Surrogate-model predictions

| formula | theory | work of separation [J/m²] |
|---|---|---|
| VIr3 (100)/CoSi2 (111) junction | surrogate r2SCAN+rVV10 | 4.77 |
| BaAl2Te4 (100)/MgPdF6 (11-20) junction | surrogate r2SCAN+rVV10 | 1.75 |